Machine-learning estimates, not calculations

tetragonal BaHI(001)/cubic RbCl(100) interface / ML-estimated r2SCAN+rVV10 / work of separation 0.2 J/m²
rhombohedral Sr2NI(0001)/orthorhombic La3TaO7(110) interface / ML-estimated r2SCAN+rVV10 / work of separation 0.5 J/m²
cubic Ti3InN(100)/rhombohedral Cs2O(10-14) interface / ML-estimated r2SCAN+rVV10 (remark: this method failed a lab check: work of separation) / work of separation 1.5 J/m²
W2C(111) (ζ-Fe2N type)/Pb(111) interface / ML-estimated r2SCAN+rVV10 (remark: this method has passed no lab check, and failed one on pairs that react) / work of separation 2 J/m²
tetragonal Sn(100)/cubic Li2Se(110) interface / ML-estimated r2SCAN+rVV10 (remark: this method failed a lab check: work of separation) / work of separation 0.5 J/m²
orthorhombic W2C(010)/tetragonal AgGaSe2(101) interface / ML-estimated r2SCAN+rVV10 (remark: this method failed a lab check: work of separation) / work of separation 2.4 J/m²
Pnma TiSi(001) on R-3 BiI3(0001) / ML-estimated r2SCAN+rVV10 (remark: this method failed a lab check: work of separation) / work of separation 0.7 J/m²
cubic MgSe(100)/orthorhombic La2TiO5(100) interface / ML-estimated r2SCAN+rVV10 / work of separation 1.4 J/m²